At the ML-r2SCAN meta-GGA level, LaZr9Mn6Pd4RhAu (R-3m) shows an imaginary part of the interband dielectric function at 0.5 eV of 77.

At the ML-r2SCAN meta-GGA level, IrCuSn4 (P-1) shows an imaginary part of the interband dielectric function at 0.5 eV of 67.

At the ML-r2SCAN meta-GGA level, SrMg2In6Fe3Pd3 (Immm) shows an imaginary part of the interband dielectric function at 0.5 eV of 73.

According to ML-r2SCAN meta-GGA, Sr2Cu4Rh3 (Fmmm) has an imaginary part of the interband dielectric function at 0.5 eV of 54.

At the ML-r2SCAN meta-GGA level, Pt4AgZn2 (Immm) shows an imaginary part of the interband dielectric function at 0.5 eV of 70.

According to ML-r2SCAN meta-GGA, La5AgGa4 (P4/mmm) has an imaginary part of the interband dielectric function at 0.5 eV of 42.0.

At the ML-r2SCAN meta-GGA level, Zr2Mn6V3MoRh10 (R3m) shows an imaginary part of the interband dielectric function at 0.5 eV of 71.

According to ML-r2SCAN meta-GGA, Zn7CrNiBPd12 (C2/m) has an imaginary part of the interband dielectric function at 0.5 eV of 81.

At the ML-r2SCAN meta-GGA level, RhMgCuGe (F-43m) shows an imaginary part of the interband dielectric function at 0.5 eV of 39.5.

At the ML-r2SCAN meta-GGA level, Zr3Ni2Ga9 (Immm) shows an imaginary part of the interband dielectric function at 0.5 eV of 55.

According to ML-r2SCAN meta-GGA, Mg5Zr6VRu4Rh6 (Cmm2) has an imaginary part of the interband dielectric function at 0.5 eV of 68.

According to ML-r2SCAN meta-GGA, Sr3Bi2Ge2 (Immm) has an imaginary part of the interband dielectric function at 0.5 eV of 19.4.

At the ML-r2SCAN meta-GGA level, Hf6Co23 (Fm-3m) shows an imaginary part of the interband dielectric function at 0.5 eV of 91.

According to ML-r2SCAN meta-GGA, La3Pd4Ga4 (Immm) has an imaginary part of the interband dielectric function at 0.5 eV of 83.

At the ML-r2SCAN meta-GGA level, MgNb4Hf5 (P4/mmm) shows an imaginary part of the interband dielectric function at 0.5 eV of 94.

According to ML-r2SCAN meta-GGA, Sr2BaMg (P4mm) has an imaginary part of the interband dielectric function at 0.5 eV of 60.

According to ML-r2SCAN meta-GGA, ZnIn4Ga3 (C2/m) has an imaginary part of the interband dielectric function at 0.5 eV of 183.

According to ML-r2SCAN+U, CuMnAl4O8 (F-43m) has an imaginary part of the interband dielectric function at 0.5 eV of 2.92.

At the ML-r2SCAN meta-GGA level, LaSn2Al3 (P6/mmm) shows an imaginary part of the interband dielectric function at 0.5 eV of 95.

At the ML-r2SCAN meta-GGA level, Ti7CoGe2Se2 (Pm) shows an imaginary part of the interband dielectric function at 0.5 eV of 61.

According to ML-r2SCAN meta-GGA, YGa5Ge (P4/mmm) has an imaginary part of the interband dielectric function at 0.5 eV of 120.

According to ML-r2SCAN meta-GGA, ScMgAs4 (P6/mmm) has an imaginary part of the interband dielectric function at 0.5 eV of 22.1.

At the ML-r2SCAN meta-GGA level, La2Pd3GeSi4 (P-4m2) shows an imaginary part of the interband dielectric function at 0.5 eV of 64.

At the ML-r2SCAN meta-GGA level, ordered Sr0.5Ca0.5Ga2 (Immm) shows an imaginary part of the interband dielectric function at 0.5 eV of 20.7.

At the ML-r2SCAN meta-GGA level, Ta2Ir4GaV3 (P-4m2) shows an imaginary part of the interband dielectric function at 0.5 eV of 59.

At the ML-r2SCAN meta-GGA level, AuRu2Se4 (C2/m) shows an imaginary part of the interband dielectric function at 0.5 eV of 25.9.

According to ML-r2SCAN meta-GGA, Sc9Te2 (Cmc2_1) has an imaginary part of the interband dielectric function at 0.5 eV of 49.

At the ML-r2SCAN meta-GGA level, LaGa12Pd7Pt9 (R3m) shows an imaginary part of the interband dielectric function at 0.5 eV of 85.

At the ML-r2SCAN meta-GGA level, Sc2Au4Ag5 (Fmmm) shows an imaginary part of the interband dielectric function at 0.5 eV of 80.

At the ML-r2SCAN meta-GGA level, Cu8Ru12Pt4Rh3 (R-3m) shows an imaginary part of the interband dielectric function at 0.5 eV of 181.

According to ML-r2SCAN meta-GGA, Ni3Al2Ga (Cmmm) has an imaginary part of the interband dielectric function at 0.5 eV of 10.8.

At the ML-r2SCAN+rVV10 level, Lu6Pu3Ge2Te6S (R-3m) shows an imaginary part of the interband dielectric function at 0.5 eV of 22.4.